Estimates for ideal, clean interfaces

compound & method & remark & interface separation energy [J/m2] \\
\hline
YCo$_5$ (11-21) [P6/mmm] deposited on KErTe$_2$ (10-14) [R-3m] & ML-r2SCAN+rVV10 & this method failed a lab check: work of separation & 1.7 \\
YGe (001) [Cmcm] deposited on PbS (111) [Fm-3m] & ML-r2SCAN+rVV10 & this method failed a lab check: work of separation & 1.4 \\
CoAl (111) [Pm-3m] deposited on SrZnF$_4$ (112) [I4$_1$/a] & ML-r2SCAN+rVV10 & this method failed a lab check: work of separation & 1.6 \\
Mg$_2$Si (110) [Fm-3m] deposited on TmNiSb (110) [F-43m] & ML-r2SCAN+rVV10 & - & 2.1 \\
YSi$_2$ (001) [I4$_1$/amd] deposited on KSnAs (10-10) [P6$_3$mc] & ML-r2SCAN+rVV10 & this method failed a lab check: work of separation & 0.8 \\
TiAl (101) [P4/mmm] deposited on MoP (10-10) [P-6m2] & ML-r2SCAN+rVV10 & - & 3.4 \\
MgB$_2$ (10-11) [P6/mmm] deposited on ZnTe (111)B [F-43m] & ML-r2SCAN+rVV10 & this method failed a lab check: work of separation & 0.8 \\
P6/mmm ZrB2(0001) on P63/mmc Ti3AlC2(0001) & ML-r2SCAN+rVV10 & - & 8.6 \\
Pm-3m PbTiO3(100) on P4mm BaTiO3(100) & ML-r2SCAN+rVV10 & - & 2.6 \\
Pm-3m FeRh(110) on Fm-3m CoSi2(111) & ML-r2SCAN+rVV10 & - & 3.6 \\
P6/mmm ThNi2(10-10) on Fm-3m Ca(110) & ML-r2SCAN+rVV10 & - & 3.1 \\
RuO$_2$ (101) [P4$_2$/mnm] deposited on CdGeAs$_2$ (110) [I-42d] & ML-r2SCAN+rVV10 & this method failed a lab check: work of separation & 1.1 \\